- amorphous Hf57Ge43 oxide: ML-r2SCAN+rVV10 (remark: a learned potential made the glass) density 7.1 g/cm³
- amorphous Sn89In5Ti3Zr3 oxide: ML-r2SCAN+rVV10 (remark: a learned potential made the glass) density 6.5 g/cm³
- a-Si0.64P0.27Ti0.09O2.135: ML-r2SCAN+rVV10 (remark: a learned potential made the glass) density 2.4 g/cm³
- a-Hf0.49Y0.32Ta0.12Si0.07O1.9: ML-r2SCAN+rVV10 (remark: a learned potential made the glass) density 7.6 g/cm³